Properties predicted by machine learning for materials that may not exist:

ML-DD-RSH-CAM run on Au2O3 (Fdd2), Nd on Au's site (remark: further charges may be stable; 4f levels left out) finished: (0/+1) level relative to the valence band maximum = 0.81 eV
ML-HSE run on Nb2O4F (P2_1/c), Nb monovacancy (remark: further charges may be stable) finished: (0/+1) level relative to the valence band maximum = 0.31 eV
ML-r²SCAN with HSE06 band edges run on Al8Ga4B18O45 (Cmcm), B-on-Ga antisite defect (remark: further charges may be stable) finished: (0/+1) level relative to the valence band maximum = 1.30 eV
ML-r²SCAN+rVV10 with HSE06 band edges run on BiAgO2 (P2_1/m), Zr substitutional on Bi (remark: further charges may be stable) finished: (0/+1) level relative to the valence band maximum = 2.17 eV